# A fitted model's guesses for real and hypothetical materials

1. K3VMo3O13·2H2O (C2/m): ML-r2SCAN high-frequency dielectric constant 3.04
2. YGeO2(AsO4) (P2_1/m): ML-r²SCAN and HSE06 high-frequency dielectric constant 3.31
3. Sr6ZnHf(BO3)6 (R3): ML-r2SCAN high-frequency dielectric constant 3.07
4. In2(TeO3)3 (P6_3/m): ML-r2SCAN ion-clamped dielectric constant (r²SCAN) 3.68
5. Na3Ho3Mn2O10 (sodium holmium manganese oxide) (R-3m): ML-HSE06 high-frequency dielectric constant 4.11
6. ordered Cd0.5Zn0.5P2 (I4_1/acd): ML-HSE06 high-frequency dielectric constant 8.9
7. Bi2ZnZrO6 (Pc): ML-r2SCAN ion-clamped dielectric constant (r²SCAN) 5.42
8. Sr3Zr2O7 (strontium zirconium oxide) (I4/mmm): ML-r2SCAN high-frequency dielectric constant 3.99